Estimated by a model fitted to DFT

ML-predicted r2SCAN+rVV10 predicts that Pd(001) on TeO2(101) (paratellurite structure) (remark: this method failed a lab check: a work of adhesion's change between two substrates) has a work of separation of 1.1 J m-2. ML-predicted r2SCAN+rVV10 predicts that the PtSe2(0001) [P-3m1]/PtF4(110) [Fdd2] interface (remark: this method failed a lab check: work of separation) has a work of separation of 0.5 J m-2. ML-predicted r2SCAN+rVV10 predicts that the PtSi(011) [Pnma]/La(0001) [P6_3/mmc] interface has a work of separation of 3.1 J m-2. ML-predicted r2SCAN+rVV10 gives the HfSi2(010) [Cmcm]/SrZn2P2(0001) [P-3m1] interface (remark: this method failed a lab check: work of separation) a work of separation of 2.3 J m-2.